## YNi5Ge3PRh3 (space group I4mm)
ML-r2SCAN results
enthalpy of formation: -0.6 eV per atom

## (101)-oriented SrNdLaO₄ surface (space group I4mm)
ML-r2SCAN+rVV10 results
remark: 4f levels left out
valence band maximum below the vacuum level: 4.6 eV